| formula | symmetry | system | method | result |
|---|---|---|---|---|
| MgBe2V2O8 | P-3 | - | ML-r²SCAN | electron effective mass m* 10.7 m₀ |
| Cs2K18H15I3Cl6 | C2/m | - | ML-r²SCAN+rVV10 | formation energy from the elements -1.03 eV per atom |
| V9Ni2Si | P-3c1 | - | ML-r²SCAN | G-modulus 95 GPa |
| sperrylite (PtAs2) | - | temperature: 300 | ML-r²SCAN | κL (avg., isotopically pure, 300 K, r2SCAN-BTE) 31.5 W m-1 K-1 |